Please note that all values here are machine-learned estimates of the indicated method's results, not actual calculations or measurements. Some random noise has been added.

Surrogate HSE06 | a single Zn interstitial adjacent to vanadium substituting for In in zinc-blende InP (remark: all defects neutral) | defect-pair binding energy | about 0.86 eV
For substitutional Sn on the Si site at an interface site in the V3B2/Si(111) stack (remark: an idealized interface), the segregation energy (final minus initial energy as the dopant leaves the semiconductor interior for the best interface site) expected from surrogate r2SCAN is -0.4 eV.
Entry for Cu(001) on ZrO2(-111) (baddeleyite structure) with P at a coverage of 1/4 ML between them (remark: not checked against measurements): surrogate r2SCAN work of separation (relaxed, with the impurity staying on whichever surface gives the lower energy) = about 0.4 J/m2.
Next is a film of Rh(111) on X1 oxyorthosilicate-type La2SiO5(100) with 9.5 atoms of Mg per square nanometre at the interface (remark: this method failed a lab check: a work of adhesion's change between two substrates), where surrogate r2SCAN+rVV10 puts the impurity-modified work of separation at 1.2 J/m².
Note that the surrogate r2SCAN interface segregation energy (referenced to the dopant inside the semiconductor, negative if the best interface site attracts it) for a single Sc interstitial at the interface that SiGe(001) forms with Er5Si3 (Mn5Si3 type) (remark: an idealized interface) is about -3.03 eV.
As for Te substituting for Si at an interface site in the Ta/SiGe(110) stack (remark: an idealized interface), the bulk-to-interface transfer energy (dopant energy at the best interface site minus that in the semiconductor) with surrogate r2SCAN comes out at -2.6 eV.
Checked the surrogate r2SCAN segregation energy (best interface site versus semiconductor bulk, negative values favour pile-up) for the V (bcc)/Si(110) heterointerface hosting substitutional Be (remark: an idealized interface) and got -2.1 eV.
With the surrogate HSE06 functional, the total complex binding energy (summed formation energies of the neutral constituents minus that of the neutral cluster) for the Zn2SiV complex in Ge (Fd-3m) works out to 1.6 eV.
The table lists the surrogate r2SCAN+rVV10 work of adhesion (energy per area to part the interface into relaxed surfaces, leaving the impurity where the energy is lower) for Ta(110) in contact with FeB-type TiB(101) across an interface containing N impurities at 4.3e14 cm⁻² (remark: this method has passed no lab check, and failed one on pairs that react) as 4.3 J/m².
Our surrogate HSE06 estimate of the pair dissociation energy (energy needed to split the neutral pair into isolated neutral defects) for Nb on the Ge sublattice in the first coordination shell of one Bi atom in place of a host Si atom in SiGe (F-43m) is about 1.5 eV.
Using surrogate r2SCAN, we find that the relaxed separation work for Au(001) on rutile-type SnO2(100) with S impurities at 9.9e14 cm⁻² where the two meet (remark: not checked against measurements) is 0.02 J/m2.
With the surrogate r2SCAN+rVV10 functional, the film-substrate work of separation (including relaxation, with the impurity remaining on the surface where it is more stable) for Bi(0001) on LaScO3(010) (orthorhombic perovskite structure) with 3/4 ML of F trapped beneath the film (remark: this method failed a lab check: a work of adhesion's change between two substrates) works out to about 1.20 J/m².
Applied to interstitial Pt where Mo3Ge meets Si(001) (remark: an idealized interface), surrogate r2SCAN gives the segregation energy (minimum dopant energy over interface sites minus its energy within the semiconductor) as about -3.68 eV.
